# Predictions of a model fitted to DFT for possibly hypothetical materials (not first-principles results)

* Nb$_{4}$C$_{3}$O$_{2}$ (space group Cm, #8): ML-r²SCAN electrical resistivity at 300 K 112 micro-ohm cm